Surrogate-model predictions

3C-SiC (space group F-43m), O–B defect pair (O_i–B_Si); ML-DFT-HSE06 (remark: shallow levels aren't counted); transition level below conduction band (0/-1) 1.09 eV
ZB InP, Ni–Te defect pair (Ni_i–Te_P); ML-DFT-HSE06 (remark: shallow levels aren't counted); transition level above valence band (+2/+1) 0.01 eV